Estimates from a network trained on simulations for possibly hypothetical materials (not simulated directly).

MnFeSbO4 (Imma) (at 300 K) was studied in ML-r2SCAN+U, where its lattice thermal diffusivity equals 2.23 mm²/s. Within ML-r2SCAN meta-GGA, Na2TiCl6 (sodium hexachlorotitanate(IV)) (P321, #150) (T/K = 300) is found to have a lattice thermal diffusivity of 0.40 mm²/s. Within ML-r2SCAN+U, VCu3O3 (P6_3/mmc, #194) (T/K = 300) is found to have a lattice thermal diffusivity of 1.28 mm²/s. Within ML-r2SCAN meta-GGA, wurtz-stannite CdAg2SiS4 (T/K = 300) is found to have a lattice thermal diffusivity of 0.45 mm²/s. VAl2S4 (P-1, #2) (T/K = 300) was studied in ML-r2SCAN meta-GGA, where its lattice thermal diffusivity equals 4.0 mm²/s. CaH2V2O7 (C2/c, #15) (T/K = 300) was studied in ML-r2SCAN meta-GGA, where its lattice thermal diffusivity equals 1.00 mm²/s. Gd2Ge2O7 (Pnma) (at 300 K) was studied in ML-r2SCAN meta-GGA, where its lattice thermal diffusivity equals 1.94 mm²/s. MgSrBaAsP (Cmc2_1, #36) (T/K = 300) was studied in ML-r2SCAN+rVV10, where its lattice thermal diffusivity equals 2.08 mm²/s. Within ML-r2SCAN meta-GGA, GaK3N2 (P2_1/c, #14) (T/K = 300) is found to have a lattice thermal diffusivity of 0.91 mm²/s. Sr3MgNb2O9 (strontium magnesium niobate) (P-3m1, #164) (T/K = 300) was studied in ML-r2SCAN meta-GGA, where its lattice thermal diffusivity equals 1.16 mm²/s. Within ML-r2SCAN+U, CoCd2V6MgO15 (P-1, #2) (T/K = 300) is found to have a lattice thermal diffusivity of 1.49 mm²/s. AuLi2KO2 (R-3m, #166) (T/K = 300) was studied in ML-r2SCAN meta-GGA, where its lattice thermal diffusivity equals 1.66 mm²/s. AgAsS (Pnma, #62) (T/K = 300) was studied in ML-r2SCAN meta-GGA, where its lattice thermal diffusivity equals 0.56 mm²/s. MoHo2Cs4S8 (P6_3/m, #176) (T/K = 300) was studied in ML-r2SCAN+rVV10, where its lattice thermal diffusivity equals 0.65 mm²/s. Ni2PdF8 (P-3m1, #164) (T/K = 300) was studied in ML-r2SCAN meta-GGA, where its lattice thermal diffusivity equals 2.41 mm²/s. Within ML-r2SCAN meta-GGA, CdZnSrS3 (P2/m, #10) (T/K = 300) is found to have a lattice thermal diffusivity of 0.91 mm²/s.